Machine-learning estimates, not calculations

zinc-blende SiGe (space group F-43m), Lu on Si's site next to a vacancy of Si, an ordered alloy by ML-hybrid DFT (HSE06) (remark: shallow levels aren't counted) -> transition level ε(0/-) measured down from the CBM 0.61 eV
wurtzite GaN (space group P63mc), N on Ga's site next to interstitial Mn by ML-estimated hybrid DFT (HSE06) (remark: shallow levels aren't counted) -> transition level ε(3+/2+) measured down from the CBM 2.61 eV
cubic diamond (C), $\mathrm{Cl_{i}}$–$\mathrm{Cl_{i}}$ complex by ML-hybrid DFT (HSE06) (remark: shallow levels aren't counted) -> transition level ε(+/0) measured down from the CBM 2.77 eV
wurtzite AlN, $\mathrm{As_{N}}$–$\mathrm{Be_{i}}$ complex by ML-hybrid DFT (HSE06) (remark: shallow levels aren't counted) -> transition level ε(2+/0) measured down from the CBM 1.81 eV
4H-CSi, $\mathrm{Ge_{C}}$–$\mathrm{Re_{Si}}$ complex by surrogate hybrid DFT (HSE06) (remark: shallow levels aren't counted) -> transition level ε(2+/+) measured down from the CBM 2.17 eV
GaInO$_4$Zn (space group #10), $\mathrm{Mg_{Ga}}$–$\mathrm{Re_{Zn}}$ complex, chemically ordered alloy by ML-hybrid DFT (HSE06) (remark: shallow levels aren't counted) -> transition level ε(+/0) measured down from the CBM 0.04 eV
diamond cubic Si, $\mathrm{Pt_{Si}}$–$\mathrm{Ni_{i}}$ complex by surrogate hybrid DFT (HSE06) (remark: shallow levels aren't counted) -> transition level ε(0/-) measured down from the CBM 0.32 eV
monoclinic HfO$_2$, $\mathrm{Nb_{Hf}}$–$\mathrm{F_{i}}$ complex by ML-predicted hybrid DFT (HSE06) (remark: shallow levels aren't counted) -> transition level ε(0/-) measured down from the CBM 1.72 eV
HfZrO4 (space group Pc), Ti on Hf's site next to Zn on Hf's site, an ordered alloy by ML-predicted hybrid DFT (HSE06) (remark: shallow levels aren't counted) -> transition level ε(2+/+) measured down from the CBM 5.13 eV
beta-Ga$_2$O$_3$ (space group #12), $\mathrm{La_{Ga}}$–$\mathrm{Li_{Ga}}$ complex by ML-predicted hybrid DFT (HSE06) (remark: shallow levels aren't counted) -> transition level ε(-/2-) measured down from the CBM 2.26 eV
α-quartz O$_2$Si (space group #154), $\mathrm{C_{Si}}$–$\mathrm{Li_{i}}$ complex by estimated hybrid DFT (HSE06) (remark: shallow levels aren't counted) -> transition level ε(2+/+) measured down from the CBM 7.72 eV
sphalerite-type CdTe, defect pair of F incorporated on the Te sublattice and a vanadium interstitial by surrogate hybrid DFT (HSE06) (remark: shallow levels aren't counted) -> transition level ε(+/0) measured down from the CBM 0.49 eV
cubic Y2O3 (space group Ia-3), Mo on Y's site next to a vacancy of O by surrogate hybrid DFT (HSE06) (remark: shallow levels aren't counted) -> transition level ε(5+/4+) measured down from the CBM 4.51 eV
anatase O$_2$Ti, $\mathrm{Al_{Ti}}$–$\mathrm{Te_{O}}$ complex by estimated hybrid DFT (HSE06) (remark: shallow levels aren't counted) -> transition level ε(+/-) measured down from the CBM 1.42 eV
baddeleyite (O$_2$Zr), $\mathrm{S_{O}}$–$\mathrm{O_{i}}$ complex by surrogate hybrid DFT (HSE06) (remark: shallow levels aren't counted) -> transition level ε(6+/4+) measured down from the CBM 4.56 eV
CaF2 (space group Fm-3m), Al on Ca's site next to Li on Ca's site by estimated hybrid DFT (HSE06) (remark: shallow levels aren't counted) -> transition level ε(-/2-) measured down from the CBM 0.52 eV